Surrogate-model predictions

According to estimated r2SCAN+rVV10, a film of cubic MgAu (111) on hexagonal SrAgP (0001) (remark: this method failed a lab check: work of separation) has a work of interfacial separation of 2 J/m^2.